Machine-learning estimates, not calculations

ML-predicted HSE06 hybrid DFT predicts that a B substitutional on Al paired with a Zr substitutional on Al in sapphire (Al2O3) (remark: shallow levels aren't counted) has a trap level Et − Ev (2-/3-) of 7.66 eV.
ML-HSE06 hybrid DFT predicts that a Zn substitutional on Hf paired with an interstitial H atom in ordered Hf0.5Zr0.5O2 in Pc, no. 7 (ordered alloy) (remark: shallow levels aren't counted) has a trap level Et − Ev (-/3-) of 4.46 eV.
ML-HSE06 hybrid DFT gives an As substitutional on Si paired with a Mg substitutional on Si in 4H-SiC (remark: shallow levels aren't counted) a trap level Et − Ev (+/0) of 0.31 eV.
ML-HSE06 hybrid DFT predicts that a Br substitutional on O paired with a N substitutional on O in o-HfO2 in Pca2_1, no. 29 (remark: shallow levels aren't counted) has a trap level Et − Ev (6+/4+) of 0.87 eV.
estimated HSE06 hybrid DFT gives an Y substitutional on Ga paired with an interstitial O atom in GaN (remark: shallow levels aren't counted) a trap level Et − Ev (+/0) of 0.37 eV.
surrogate HSE06 hybrid DFT gives a Cd substitutional on Ga paired with a Ti substitutional on Ga in monoclinic Ga2O3 (remark: shallow levels aren't counted) a trap level Et − Ev (2+/+) of 0.23 eV.
ML-HSE06 hybrid DFT predicts that a Mo substitutional on In paired with a Sb substitutional on In in bixbyite In2O3 in Ia-3, no. 206 (remark: shallow levels aren't counted) has a trap level Et − Ev (3+/2+) of 2.39 eV.
surrogate HSE06 hybrid DFT predicts that a Ga substitutional on N paired with a Si substitutional on Al in AlN (remark: shallow levels aren't counted) has a trap level Et − Ev (+/0) of 2.89 eV.
surrogate HSE06 hybrid DFT predicts that a Ca substitutional on Si paired with a Mn substitutional on Zr in ZrSiO4 in I4_1/amd, no. 141 (remark: shallow levels aren't counted) has a trap level Et − Ev (3-/4-) of 4.76 eV.
estimated HSE06 hybrid DFT predicts that a Cu substitutional on B paired with a Sr substitutional on B in hexagonal BN (remark: shallow levels aren't counted) has a trap level Et − Ev (+/0) of 1.07 eV.
estimated HSE06 hybrid DFT gives a Mg substitutional on Y paired with a N substitutional on O in cubic Y2O3 (remark: shallow levels aren't counted) a trap level Et − Ev (3+/2+) of 1.64 eV.
surrogate HSE06 hybrid DFT predicts that a C substitutional on Te paired with a P substitutional on Te in CdTe (remark: shallow levels aren't counted) has a trap level Et − Ev (-/3-) of 0.83 eV.
estimated HSE06 hybrid DFT predicts that a Si substitutional on O paired with an Y substitutional on Be in α-BeO (remark: shallow levels aren't counted) has a trap level Et − Ev (-/2-) of 9.29 eV.
estimated HSE06 hybrid DFT gives a Cd substitutional on W paired with a missing S atom in 2H-WS2 in P6_3/mmc, no. 194 (remark: shallow levels aren't counted) a trap level Et − Ev (-/2-) of 1.02 eV.
ML-HSE06 hybrid DFT gives an interstitial Cu atom paired with an interstitial Mn atom in Si (remark: shallow levels aren't counted) a trap level Et − Ev (2+/+) of 0.52 eV.
surrogate HSE06 hybrid DFT gives Ta on Mo's site next to Zn on Mo's site in 2H-MoS2 in P63/mmc (remark: shallow levels aren't counted) a trap level Et − Ev (-/2-) of 0.74 eV.
ML-HSE06 hybrid DFT gives a C substitutional on Si paired with a Na substitutional on Si in α-quartz SiO2 (remark: shallow levels aren't counted) a trap level Et − Ev (0/-) of 2.14 eV.
ML-predicted HSE06 hybrid DFT gives a C substitutional on F paired with an interstitial Ni atom in α-CaF2 (remark: shallow levels aren't counted) a trap level Et − Ev (5+/3+) of 3.04 eV.
estimated HSE06 hybrid DFT gives a Na substitutional on Al paired with an interstitial F atom in rhombohedral LaAlO3 (remark: shallow levels aren't counted) a trap level Et − Ev (0/-) of 0.95 eV.